# Neural-network predictions for real and hypothetical materials (not first-principles results)

ML-r2SCAN+rVV10 gives CsNa₂BSeS₂ (Pmmn) a ΔH_f of -1.12 eV per atom. ML-r2SCANh predicts that BaB₂S₃O₁₃ (Pnma) has a ΔH_f of -2.00 eV per atom. ML-r2SCAN+rVV10 predicts that cubic perovskite CsSrF₃ has a ΔH_f of -3.69 eV per atom. ML-DFT (r2SCAN) predicts that Y2TaPd9 (P4/mmm) has a ΔH_f of -0.78 eV per atom. ML-DFT (r2SCAN) predicts that NaFeN₂ (Fd3̄m) has a ΔH_f of -0.03 eV per atom. ML-DFT (r2SCAN) predicts that Al₂O(PO₄) (P1̄) has a ΔH_f of -2.88 eV per atom. ML-DFT (r2SCAN) predicts that Fe₆Ni₆Ag₂Ir (R3m) has a ΔH_f of 0.02 eV per atom. ML-DFT (r2SCAN) gives Sr₈LaPd₆ (R3̄) a ΔH_f of -0.53 eV per atom. ML-r2SCAN+U gives VZn₃Mo₂O₇ (Immm) a ΔH_f of -1.85 eV per atom. ML-DFT (r2SCAN) gives NbVW₄Mo₂ (P4̄m2) a ΔH_f of -0.07 eV per atom. ML-DFT (r2SCAN) predicts that BaMg₅Cu₂ (P1) has a ΔH_f of -0.03 eV per atom. ML-DFT (r2SCAN) predicts that KPo₂O₆ (Fd3̄m) has a ΔH_f of -1.03 eV per atom. ML-DFT (r2SCAN) gives ScAuZn₃ (Imm2) a ΔH_f of -0.40 eV per atom. ML-r2SCAN+rVV10 predicts that Ba2CuSnW4O17 (P-1) has a ΔH_f of -2.42 eV per atom. ML-DFT (r2SCAN) gives Ac3TaO7 (P63cm) a ΔH_f of -3.60 eV per atom. ML-r2SCANh gives Ba4Sm2Cu2O9 (I-4) a ΔH_f of -2.66 eV per atom.